Properties predicted by machine learning for possibly hypothetical materials (not calculations):

ML-DFT-r2SCAN gives La6Mg3Ni9As4Se8 [I4mm] an enthalpy of formation of -1.2 eV per atom.
ML-DFT-PBEsol gives Sc4Ga2S [No. 12] an enthalpy of formation of -1.0 eV per atom.